## MgTe/Hg0.3125Cd0.625Mg0.0625Se0.0625Te0.9375 on CdTe(001)
ML-HSE06+SOC results
remark: this method failed a lab check
conduction band step from the first layer to the second layer: -1.43 eV

## ScPd3 in contact with InP(110)
ML-DFT-r2SCAN results
interface energy E_int: 0.24 J/m²

## (H3O)2ScZr2(SO4)6·2H2O [P1, triclinic], Sc and Zr on each other's sites, charge: 0
ML-r2SCAN+rVV10 results
energy cost of swapping two nearby atoms: -0.24 eV

## Cr5O6 [I4/mmm, tetragonal], (112) facet
ML-DFT-r2SCAN results
workfunction: 3.87 eV

## Pd6Ag3Al12Pa2 [P-6m2, hexagonal]
ML-DFT-r2SCAN results
G-modulus: 55 GPa

## Pm-3m SrZrO3(110) on Fd-3m C(111), fit 2
ML-r2SCAN+rVV10 with HSE06 band edges results
valence band step from the substrate to the film: -1.56 eV

## LaCo2AlO5 [P63/mmc]
ML-DFT-r2SCAN results
valence-band hole effective mass: 4.9 m0

## Hg3Cu2S4 [Pbcn, orthorhombic], (001) facet
ML-r2SCAN+rVV10 results
ionization energy: 5.24 eV